These calculated values have been blurred a little, so none is exact

compound	space group	system	method	remark	result
α-Al2O3	-	one Mg atom in place of a host Al atom directly beside a vacancy left by a missing Al atom	approximate HSE06	Mg_Al–v_Al(+1) can rearrange into a lower defect; the host may rearrange around Mg_Al–v_Al(+1); Mg_Al–v_Al can rearrange into a lower defect; v_Al(+2) can rearrange into a lower defect; the host may rearrange around v_Al(+2); v_Al can rearrange into a lower defect	pair binding energy at total charge +1 0.66 eV
low quartz (SiO2)	-	single F interstitial with As substituting for Si as its nearest neighbour	approximate HSE06	F_i can rearrange into a lower defect	binding energy (positive if they attract) (As_Si(+1) + F_i(0) → As_Si–F_i(+1)) -0.45 eV
monoclinic HfO2	P21/c	first-neighbour pair formed by one Y atom in place of a host Hf atom and substitutional N on the O site	approximate HSE06	the host may rearrange around N_O–Y_Hf(+2); the host may rearrange around N_O(+3)	binding energy for N_O(+3) + Y_Hf(-1) → N_O–Y_Hf(+2) 1.36 eV
CdTe	F-43m	-3 state of Na_Cd–V_Cd pair, zinc-blende	approximate r2SCAN	The guest and the vacancy have formal charges of one sign, so they may repel, and be kept together only by the definition; In r2SCAN a form with the empty site further from the guest, or the host further rearranged, lies up to 0.2 eV below the lowest compact form	migration barrier (in all three dimensions) 1.06 eV